Source of all values: a machine-learned model estimating the named method's output, not calculations or measurements. Some random noise has been added.

The value we adopt for the ML-r2SCAN interfacial segregation energy (energy at the preferred interface site, taking the semiconductor interior as zero) of a single Ag interstitial at the boundary between Ge(001) and a film of LaSi2 (ThSi2 type) (remark: an idealized interface) is -2.9 eV.
According to ML-r2SCAN, the dopant segregation energy for an interface between LaB6 and Si(111) containing a single Na interstitial (remark: an idealized interface) equals -0.7 eV.
Evaluating the segregation energy (minimum dopant energy over interface sites minus its energy within the semiconductor) for Mg on the Si sublattice located at the Si(001)/TaAl3 (relaxed from COD 4312726) boundary (remark: an idealized interface) with ML-r2SCAN gives -1.8 eV.
We consider one Co atom in an interstitial position at the boundary between Si(001) and a film of amorphous TaYO4 (remark: an idealized interface; a learned potential made the glass), for which the ML-r2SCAN segregation energy (minimum dopant energy over interface sites minus its energy within the semiconductor) is 0.22 eV.
If you need the segregation energy for the Li interstitial at the Si(111) face beneath a layer of VN (rock salt) (remark: an idealized interface), ML-r2SCAN gives -1.0 eV.
Evaluating the best-site segregation energy for F at an interstitial site placed at the TaNi2Ga-on-Si(110) interface (remark: an idealized interface) with ML-r2SCAN gives -1.2 eV.
For a system consisting of an extra Li atom between lattice sites in the interfacial region of Zr3Cu4Si2 (relaxed from COD 1539121)/Si(110) (remark: an idealized interface), the ML-r2SCAN segregation energy (best interface site versus semiconductor bulk, negative values favour pile-up) is -0.62 eV.
Checked the ML-r2SCAN segregation energy for the In-on-Si substitution placed at the Nb3Ir-on-Si(111) interface (remark: an idealized interface) and got about -1.5 eV.
ML-r2SCAN dopant segregation energy (positive if the dopant prefers the semiconductor interior to every interface site) for a single Ga atom replacing Si at the interface between NbB2 and Si(110) (remark: an idealized interface): -1.5 eV.
The ML-r2SCAN number for the energy of segregation (dopant at the optimal interface site minus dopant in the semiconductor) of a single Bi atom replacing Ge at the interface of Pt3Si on Ge(001) (remark: an idealized interface) is -1.98 eV.
ML-r2SCAN | H at an interstitial site at the boundary between Si(001) and a film of V3Ge (remark: an idealized interface) | dopant segregation energy (best interface site relative to the semiconductor interior, negative if the interface is preferred) | about -1.25 eV
ML-r2SCAN | S occupying one Ge site at the boundary between Ge(001) and a film of TiSi2 (C54) (remark: an idealized interface) | minimum segregation energy (interface minus semiconductor interior, at the most favourable site) | about -2.64 eV
Property: interfacial dopant segregation energy; system: an interface between MoAl5 (relaxed from COD 1522874) and Si(111) containing the B-on-Si substitution (remark: an idealized interface); ML-r2SCAN value: about -0.12 eV.
In ML-r2SCAN, the segregation energy (dopant energy at the best interface site minus that inside the semiconductor) associated with substitutional As on the Si site at the amorphous Y0.9Hf0.1O1.55/SiGe3(001) interface (remark: an idealized interface; a learned potential made the glass) is about -0.3 eV.
Q: What is the ML-r2SCAN minimum segregation energy (interface minus semiconductor interior, at the most favourable site) for the W interstitial at the ScAg (relaxed from COD 1509537)/Si(110) interface (remark: an idealized interface)? A: -2.6 eV.
Question: For Mg on a host lattice site at the interface that Si(111) forms with Er (hcp) (remark: an idealized interface), what is the bulk-to-interface transfer energy (dopant energy at the best interface site minus that in the semiconductor) in ML-r2SCAN? Answer: -1.93 eV.
